Machine-learning estimates, not calculations

WC(101̄0) on top of SiGe(110) by surrogate r²SCAN+rVV10 (remark: this method failed a lab check: work of separation) => work of separation per unit area 2.89 J/m^2
Bi₂Te₃(0001) on top of Ba₃As₂O₈(0001) by surrogate r²SCAN+rVV10 => work of separation per unit area 0.24 J/m^2